Please note that all values here are machine-learned estimates of the indicated method's results, not actual calculations or measurements. Some random noise has been added.

Density functional theory with estimated r2SCAN puts the segregation energy per dopant atom for a single Mg atom replacing Si placed at the LaRh2 (relaxed from COD 1539384)-on-SiGe(001) interface (remark: an idealized interface) at -1.9 eV.
In estimated r2SCAN, the energy of segregation (dopant at the optimal interface site minus dopant in the semiconductor) associated with a single Cu interstitial at the Ca/Si(111) interface (remark: an idealized interface) is -2.0 eV.
Entry for substitutional B on the Si site where amorphous Sn0.6Zn0.4O1.6 meets Si(001) (remark: an idealized interface; a learned potential made the glass): estimated r2SCAN interfacial dopant segregation energy = -0.29 eV.
[estimated r2SCAN] The dopant segregation energy for Sn at a site normally held by Si at the boundary between Si(001) and a film of RhBi (relaxed from COD 9008914) (remark: an idealized interface) is -0.3 eV.
The estimated r2SCAN functional places the segregation energy per atom (most stable interface position minus a position inside the semiconductor) for the Al_i defect where amorphous HfO1.22N0.52 meets SiGe(001) (remark: an idealized interface; a learned potential made the glass) at -4.2 eV.
For Mo at an interstitial site placed at the amorphous Ta0.8B0.2O2.3-on-Si3Ge(001) interface (remark: an idealized interface; a learned potential made the glass), we find the estimated r2SCAN interface segregation energy (referenced to the dopant inside the semiconductor, negative if the best interface site attracts it) to be 0.1 eV.
Estimated segregation energy (final minus initial energy as the dopant leaves the semiconductor interior for the best interface site) for Li on Ge(001) with one Mo atom in an interstitial position at the interface (remark: an idealized interface) (estimated r2SCAN): -2.33 eV.
Evaluating the best-site segregation energy (interface minus semiconductor interior) for P occupying one Si site placed at the ZrGe2-on-Si(001) interface (remark: an idealized interface) with estimated r2SCAN gives about -0.6 eV.
Question: For the Nb interstitial at an interface site in the TiCu2Al/Si(110) stack (remark: an idealized interface), what is the best-site segregation energy in estimated r2SCAN? Answer: about -1.79 eV.
System: Au (fcc) on Ge(001) with an interstitial Ru atom at the interface (remark: an idealized interface); functional: estimated r2SCAN; segregation energy (minimum dopant energy over interface sites minus its energy within the semiconductor): -1.13 eV.
If estimated r2SCAN is used for an extra vanadium atom between lattice sites placed at the amorphous HfO1.22N0.52-on-SiGe(001) interface (remark: an idealized interface; a learned potential made the glass), the resulting interface segregation energy is -1.7 eV.
What does estimated r2SCAN give for the segregation energy of a single vanadium interstitial at the Si(001) face beneath a layer of TiPdGe (relaxed from COD 8102974) (remark: an idealized interface)? -2.4 eV.
With the estimated r2SCAN functional, the segregation energy for the Cr interstitial placed at the amorphous Ta0.7La0.3O2.2-on-Si(001) interface (remark: an idealized interface; a learned potential made the glass) works out to -0.01 eV.
In this work, the interface segregation energy (lowest-energy interface site minus semiconductor bulk site) for S on a host lattice site at the interface that Si(110) forms with HfRu (remark: an idealized interface) at the estimated r2SCAN level is about -2.37 eV.
According to estimated r2SCAN, the segregation energy (energy change on moving the dopant from inside the semiconductor to its most stable interface site) for substitutional Te on the Si site at the interface of ZrMo2 on Si(111) (remark: an idealized interface) equals -1.9 eV.
What does estimated r2SCAN give for the interfacial dopant segregation energy of the Cl_i defect at the boundary between Si(001) and a film of Ga (remark: an idealized interface)? -4.7 eV.
